The following values are all machine-learning estimates of the named functional's results, rather than calculations or measurements. Some random noise has been added.

The ML-predicted HSE06 prediction for the complex binding energy for neutral pair from neutral constituents (energy cost of separating the pair) of interstitial Mo next to interstitial Zn in 4H-SiC (P63mc) is 1.57 eV.
We report the ML-predicted HSE06 pair binding energy for an extra Zn atom on the monolayer adjacent to the H-on-Mo substitution in ML MoTe2 (remark: all defects neutral) as 2.70 eV.
The ML-predicted HSE06 result for the association energy (neutral pair from neutral constituents, energy cost of separating the pair) of the cobalt-molybdenum pair (Co_Ga–Mo_Ga) in GaSb-I is 0.4 eV.
Q: What is the ML-predicted HSE06 binding energy (positive if they attract) (between neutral defects) for a vacancy of Hf next to Be on Hf's site in HfO2 (Pca21)? A: 0.51 eV.
ML-predicted HSE06 predicts the binding energy (positive if they attract) (between neutral defects) for a complex of substitutional phosphorus on the zinc site and interstitial hydrogen (P_Zn–Hᵢ) in zinc-blende ZnSe to be 2.7 eV.
Checked the ML-predicted HSE06 binding energy E_b (neutral defects, positive means attraction) for interstitial Cl next to interstitial S in ZnTe (F-43m) and got 1.3 eV.
